{"compound": "film of largely disordered Zn₃Ca on amorphous HfSiO₄", "method": "ML-r²SCAN", "remark": "a learned potential made the glass", "rigid work of separation [J m-2]": 2.04}
{"compound": "NaV₃As₄", "space_group": "P3̄m1", "method": "ML-r²SCAN", "estimated energy band gap [eV]": 0.00}
{"compound": "CdInGaHgS5", "space_group": "P-1", "system": "(01-1) surface", "method": "ML-r²SCAN+rVV10", "IP [eV]": 6.29}
{"compound": "Mo₂SnO₅ (101̄0) surface", "space_group": "P3", "method": "ML-r²SCAN", "IP [eV]": 4.77}
{"compound": "Li₂Ni₃SiO₆ (001) surface", "space_group": "C2/m", "method": "ML-r²SCAN", "E_surf [J m-2]": 1.19}
{"compound": "Ba₃ZrO₅", "space_group": "Pca2₁", "method": "ML-r²SCAN", "low-frequency dielectric constant": 24.3}
{"compound": "VSe (110) surface", "space_group": "P6₃/mmc", "method": "ML-r²SCAN", "E_surf [J m-2]": 1.05}
{"compound": "SrCa₂Se₃", "space_group": "P3̄m1", "method": "ML-r²SCAN+rVV10", "conduction-band effective mass [m_e]": 0.41}
{"compound": "cubic InP(110) covered by cubic Cs₂TeCl₆(100)", "method": "ML-r²SCAN+rVV10 with HSE06 band edges", "hole barrier from Cs₂TeCl₆ into InP [eV]": -1.65}
{"compound": "KVF₄·2H₂O (001) surface", "space_group": "C2/c", "system": "from the bulk band edges", "method": "ML-r²SCAN+U", "IP [eV]": 4.78}
{"compound": "Al(Pd) alloy at 500 K", "method": "ML-r²SCAN", "grain-boundary segregation free energy ΔG_seg [eV]": -0.38}
{"compound": "Sc₂S₃", "space_group": "Fddd", "system": "point defect Mg_Sc", "method": "ML-r²SCAN with HSE06 band edges", "remark": "further charges may be stable", "(1-/0) charge transition level above the VBM [eV]": 0.07}
{"compound": "Li₈Ga", "space_group": "I4/mmm", "method": "ML-PBEsol", "compression modulus [GPa]": 18.0}
{"compound": "TaRhGe (102) surface", "space_group": "Pnma", "method": "ML-r²SCAN", "work function Φ [eV]": 4.41}
{"compound": "Zr3Mo on amorphous HfSiO4", "method": "ML-r²SCAN", "remark": "a learned potential made the glass", "rigid work of separation [J m-2]": 2.71}
{"compound": "W₂RhIr₅", "space_group": "Amm2", "method": "ML-r²SCAN", "unscreened plasma frequency [eV]": 4.45}
{"compound": "HgIrF₆·2H₂O", "space_group": "P2₁/c", "method": "ML-HSE06", "estimated energy band gap [eV]": 2.14}
{"compound": "Zn₆ThO₈", "space_group": "Fm3̄m", "method": "ML-HSE06", "high-frequency relative permittivity": 4.10}
{"compound": "baryte-type BaSO₄(001) covered by Li(110)", "method": "ML-r²SCAN+rVV10 with HSE06 band edges", "Schottky barrier Φ_n [eV]": 1.95}
{"compound": "non-crystalline In₀.₃₈Sn₀.₃₁Ta₀.₁₇Ga₀.₁₄Ox", "method": "ML-r²SCAN+rVV10", "remark": "a learned potential made the glass", "elastic modulus (E) [GPa]": 113}
{"compound": "ScGaO₃", "space_group": "Pnma", "method": "ML-r²SCAN", "low-frequency dielectric constant": 25.2}
{"compound": "Ra₃Tc₂O₇", "space_group": "P31c", "method": "ML-r²SCAN, quasi-harmonic to first order", "direction-averaged linear expansion coefficient α_L(300 K) computed with the r2SCAN functional [ppm/°C]": 9.7}
{"compound": "non-crystalline Ta–Au–N (89 at.% Ta, 6 at.% Au and 5 at.% N, mass density 3.268 g cm⁻³)", "method": "ML-r²SCAN+rVV10", "remark": "a learned potential made the glass", "elastic modulus (E) [GPa]": 305}
{"compound": "Rh2CoIr", "space_group": "Fm-3m", "method": "ML-HSE06", "estimated energy band gap [eV]": 0.00}
{"compound": "monoclinic TaON(111̄) covered by CaFe2O4-type SrY₂O₄(001)", "method": "ML-r²SCAN+rVV10 with HSE06 band edges", "hole barrier from SrY₂O₄ into TaON [eV]": -0.95}
{"compound": "SnHPO₃", "space_group": "P2₁/c", "system": "300 K", "method": "ML-r²SCAN", "isotopically pure κ_ph [W/(m K)]": 1.45}
{"compound": "I41/amd YSi2(101) on Pbam Y4C5(100)", "method": "ML-r²SCAN+rVV10", "remark": "this method failed a lab check", "ideal work of separation [J m-2]": 1.74}
{"compound": "non-crystalline germanium-silicon-sulfur (50 at.% Ge, 20 at.% Si and 30 at.% S)", "method": "ML-HSE06", "remark": "a learned potential made the glass", "estimated E_gap (excl. tail states) [eV]": 1.77}
{"compound": "SbSe₅", "space_group": "C2", "system": "point defect Bi_Se, at the allowed chemical potentials that minimize its formation energy", "method": "ML-r²SCAN+rVV10 with HSE06 band edges", "remark": "further charges may be stable", "formation energy (E_F = E_g/2) [eV]": 0.97}
{"compound": "KNiO₂", "space_group": "C2/m", "method": "ML-r²SCAN+U and HSE06", "high-frequency relative permittivity": 3.57}
{"compound": "non-crystalline Si-Al-O-N (cation ratio Si:Al = 75:25, N/(N+O) = 0.74)", "method": "ML-r²SCAN+rVV10", "remark": "a learned potential made the glass", "energy of formation ΔE_f [eV per atom]": -1.57}
{"compound": "Ag(111)/MoSi₂N₄ monolayer", "method": "ML-r²SCAN+rVV10 with HSE06 band edges", "remark": "this method failed a lab check", "Schottky barrier Φ_n [eV]": 0.12}